Read every value below as a machine-learned estimate of what the stated method would give, not as a calculation or measurement. Some random noise has been added.

For the Mn(Si)-W(Si) associate in zinc-blende Si0.5Ge0.5 (No. 216, an ordered alloy), estimated DFT-HSE06 gives the binding energy (positive if they attract) (between neutral defects) as 0.8 eV.
At the estimated DFT-r2SCAN level, the interface segregation energy for the C_Ge substitutional defect at the Ge(001) face beneath a layer of ZrN (remark: an idealized interface) is -0.42 eV.
[estimated DFT-HSE06] The binding energy for neutral pair from neutral constituents (> 0 is attractive) for the Cr–Zn complex (Cr_Ge–Zn_Ge) in α-Ge is 0.2 eV.
System: an interface holding fluorine at an areal density of 3.7 nm^-2 between Fe(110) and TiN(001) (rock salt structure) (remark: this method has passed no lab check, and failed one on pairs that react); functional: estimated r2SCAN+rVV10; relaxed work of separation: about 0.9 J/m^2.
For reference, the estimated DFT-HSE06 capture energy (drop in energy on adding one neutral interstitial to the neutral cluster) for a single SV defect in diamond-cubic germanium after capturing an extra chromium atom between lattice sites is 2.85 eV.
What does estimated DFT-r2SCAN give for the interface segregation energy of interstitial chromium at the buried interface of Y2C-covered Si(001) (remark: an idealized interface)? -1.7 eV.
Within the estimated DFT-HSE06 approximation, the binding energy (positive if they attract) (between neutral defects) for an In_Ga-Se_N pair in alpha-gallium mononitride takes the value 0.93 eV.
